Formula & Space group & Theory & n(589 nm) \\
\hline
CdWO3F2 & Cmcm & ML-r²SCAN shifted to the HSE06 gap & 1.84 \\
Tl3GdI6 & C2 & ML-r²SCAN+rVV10 shifted to the HSE06 gap & 2.22 \\
C₁₃H₁₃NO₄ & P1̄ & ML-r²SCAN+rVV10 shifted to the HSE06 gap & 1.85 \\
Fe₂(SeO₄)₃ & P2₁/c & ML-r²SCAN+U shifted to the HSE06 gap & 1.91 \\
LiTlHVO₃ & C2 & ML-r²SCAN+rVV10 shifted to the HSE06 gap & 2.15 \\
KNaPrTaO₅ & P4/nmm & ML-r²SCAN shifted to the HSE06 gap & 1.85 \\
Sr₅Ta₄O₁₅ & P3̄c1 & ML-r²SCAN shifted to the HSE06 gap & 2.08 \\
Na2Li3YO4 & Pnnm & ML-r²SCAN+U shifted to the HSE06 gap & 1.73 \\
Mg₄Ag₂Mn₂O₂(VO₃)(VO₄)₃ & P1 & ML-r²SCAN+U shifted to the HSE06 gap & 2.19 \\
Mn₃Ni₃ICl₂O₁₈ & P1̄ & ML-r²SCAN shifted to the HSE06 gap & 2.04 \\
La₂YScSe₆ & P2₁/c & ML-r²SCAN+rVV10 shifted to the HSE06 gap & 2.97 \\
Mg₄Ti₇MnRu₄O₂₄ & P1̄ & ML-r²SCAN+U shifted to the HSE06 gap & 2.68 \\
C₁₁H₁₇N₃O₄Mo & P1̄ & ML-r²SCAN+rVV10 shifted to the HSE06 gap & 1.85 \\
TlBiTe₂ & R3̄m & ML-r²SCAN+rVV10 shifted to the HSE06 gap & 6.23 \\
ScOCl & P4/nmm & ML-r²SCAN shifted to the HSE06 gap & 1.99 \\
GePtF6 & R-3m & ML-r²SCAN shifted to the HSE06 gap & 1.64 \\
InSbO₄ & I4₁md & ML-r²SCAN shifted to the HSE06 gap & 2.03 \\
KRb₂MnBr₅ & Fmmm & ML-r²SCAN+U+rVV10 shifted to the HSE06 gap & 1.72 \\
BiSbBr₆ & P1 & ML-r²SCAN+rVV10 shifted to the HSE06 gap & 2.47 \\
LiSmCoWO₆ & P2₁ & ML-r²SCAN+U shifted to the HSE06 gap & 2.22 \\
Lu₂GeI₈ & C2/m & ML-r²SCAN+rVV10 shifted to the HSE06 gap & 2.44 \\
K₃Ga₃SbP₂H₃ & P3̄ & ML-r²SCAN+rVV10 shifted to the HSE06 gap & 2.90 \\
Au₃H₇NS & P2₁2₁2₁ & ML-r²SCAN+rVV10 shifted to the HSE06 gap & 3.06 \\
RbSrCoH₆ & F4̄3m & ML-r²SCAN shifted to the HSE06 gap & 1.81 \\